Properties predicted by machine learning (not first-principles results).

* rhombohedral HgMg4Se5 [R3m, No. 160], at a temperature of 300 K: ML-r2SCAN+rVV10 lattice contribution to thermal conductivity in the isotopically pure limit 3.6 W/(m K)
* orthorhombic CoOCl [Pmmn, No. 59]: ML-r²SCAN isotropic average of the lattice thermal conductivity tensor at 300 K without isotopic disorder (phonon Boltzmann equation, r2SCAN meta-GGA) 24.2 W/(m K)
* monoclinic KNa3Zr2Se6 [P21, No. 4]: ML-r2SCAN+rVV10 isotropic average of the lattice thermal conductivity tensor at 300 K without isotopic disorder (phonon Boltzmann equation, r2SCAN meta-GGA) 0.97 W/(m K)
* Li8Ti3Te4PbO24 [P-1], at 300 K: ML-r²SCAN lattice contribution to thermal conductivity in the isotopically pure limit 2.65 W/(m K)